Approximate values from a learned model for real and hypothetical materials (not calculations)

crystal  method  remark  electron tunneling barrier [eV]
interface between SrO and 1L-MoSe₂  ML-r²SCAN with hybrid band edges  a learned potential made the glass; this method failed a lab check  2.43
amorphous Ca0.6Sr0.4O1 on InP  ML-r²SCAN with hybrid band edges  a learned potential made the glass; this method failed a lab check  1.84
amorphous Ho1O0.91N0.39 on GaN  ML-r²SCAN with hybrid band edges  a learned potential made the glass; this method failed a lab check; 4f levels left out  0.79
interface between DyO₁.₂₉N₀.₁₄ and 4H-SiC  ML-r²SCAN with hybrid band edges  a learned potential made the glass; this method failed a lab check; 4f levels left out  -0.18
interface between Ga₀.₇La₀.₃O₁.₅ and 1L-MoSe₂  ML-r²SCAN with hybrid band edges  a learned potential made the glass; this method failed a lab check  1.28
interface between Nb₀.₆Sc₀.₄O₂.₁ and 1L-WS₂  ML-r²SCAN with hybrid band edges  a learned potential made the glass; this method failed a lab check  0.52
interface between B₀.₉Sc₀.₁O₁.₅ and GaN  ML-r²SCAN with hybrid band edges  a learned potential made the glass; this method failed a lab check  4.42
interface between HfₓSi₁₋ₓO₂ (x = 0.7) and InP  ML-r²SCAN with hybrid band edges  a learned potential made the glass; this method failed a lab check  3.12
amorphous Ba2La2O5 on GaN  ML-r²SCAN with hybrid band edges  a learned potential made the glass; this method failed a lab check  1.20
amorphous Si0.7Sn0.3O2 on Ge  ML-r²SCAN with hybrid band edges  a learned potential made the glass; this method failed a lab check  1.93
interface between La₀.₆Hf₀.₄O₁.₇ and AlGaAs₂  ML-r²SCAN with hybrid band edges  a learned potential made the glass; this method failed a lab check  1.39
interface between ZnₓBa₁₋ₓO (x = 0.8) and 4H-SiC  ML-r²SCAN with hybrid band edges  a learned potential made the glass; this method failed a lab check  -1.47
amorphous Sc0.8Pr0.2O1.4 on 4H-SiC  ML-r²SCAN with hybrid band edges  a learned potential made the glass; this method failed a lab check; 4f levels left out  0.37
interface between Al₂B₃ and GaN  ML-r²SCAN with hybrid band edges  a learned potential made the glass; this method failed a lab check  1.06
interface between Al₀.₆In₀.₄O₁.₅ and SiGe  ML-r²SCAN with hybrid band edges  a learned potential made the glass; this method failed a lab check  0.05
interface between La₀.₈Tm₀.₂O₁.₅ and 1L-MoSe₂  ML-r²SCAN with hybrid band edges  a learned potential made the glass; this method failed a lab check; 4f levels left out  3.37
interface between Sn₀.₅Zr₀.₅O₁.₄₅N₀.₃₆ and Si  ML-r²SCAN with hybrid band edges  a learned potential made the glass; this method failed a lab check  -0.03
interface between Nb₀.₆Ge₀.₄O₂.₃ and AlGaAs₂  ML-r²SCAN with hybrid band edges  a learned potential made the glass; this method failed a lab check  0.20
amorphous TaBO4 on GaN  ML-r²SCAN with hybrid band edges  a learned potential made the glass; this method failed a lab check  1.73
interface between SrₓMg₁₋ₓO (x = 0.8) and 1L-MoS₂  ML-r²SCAN with hybrid band edges  a learned potential made the glass; this method failed a lab check  3.09
interface between GaO₀.₆N₀.₆ and 4H-SiC  ML-r²SCAN with hybrid band edges  a learned potential made the glass; this method failed a lab check  -1.21
interface between Er₀.₇Si₀.₃O₁.₆₅ and Si  ML-r²SCAN with hybrid band edges  a learned potential made the glass; this method failed a lab check; 4f levels left out  1.98
interface between Hf₀.₈Mg₀.₂O₁.₈ and 4H-SiC  ML-r²SCAN with hybrid band edges  a learned potential made the glass; this method failed a lab check  0.90
interface between La₀.₆Ga₀.₄O₁.₅ and 4H-SiC  ML-r²SCAN with hybrid band edges  a learned potential made the glass; this method failed a lab check  0.11